Learned estimates of DFT results

[ML-DFT (r2SCAN)] Cu3VSe3S in #160, neutral vacancy on the vanadium sublattice (v_V), V-rich regime: formation energy E_f = 5.28 eV